Estimates, from a fitted model

The ML-estimated band gap energy associated with LiFeSe2 is 0.65 eV.